Re: ML-estimated elastic stiffness constant C44 of Cs2SnI0.4Cl5.6
It's 6.7 gigapascals.